Values estimated by a neural network:

| Formula | Space group | Method | Phonon-limited resistivity at 300 K [μΩ cm] |
|---|---|---|---|
| tetragonal TaCo$_{3}$ | I4/mmm | ML-DFT (r2SCAN) | 16.9 |
| tetragonal Pd$_{2}$Ag$_{3}$Mn | P4/mmm | ML-DFT (PBEsol) | 4.58 |
| cubic Fe$_{3}$ZnC | Pm$\bar{3}$m | ML-DFT (PBEsol) | 65 |
| tetragonal Mn$_{3}$Ni$_{16}$W$_{4}$Au | P4mm | ML-DFT (PBEsol) | 35.2 |
| HfZr3Ti4Se4S12 | P2/m | ML-DFT (r2SCAN) | 98 |
| triclinic Ba$_{11}$Zn$_{5}$Si$_{2}$Ge$_{9}$ | P1 | ML-DFT (r2SCAN) | 213 |
| rhombohedral Zr$_{2}$ReFe$_{3}$ | R$\bar{3}$m | ML-DFT (r2SCAN) | 40.9 |
| Y3Pt2AgIn3 | P-62m | ML-PBEsol + SOC | 31.5 |
| cubic ZrRuGa$_{3}$ | Pm$\bar{3}$m | ML-DFT (r2SCAN) | 44.7 |
| orthorhombic Ca$_{7}$La$_{7}$Ru$_{8}$C$_{18}$ | Amm2 | ML-DFT (PBEsol) | 160 |
| hexagonal YAuAl | P$\bar{6}$2m | ML-DFT (PBEsol) | 34.7 |
| monoclinic lanthanum dialuminide | C2 | ML-DFT (r2SCAN) | 79 |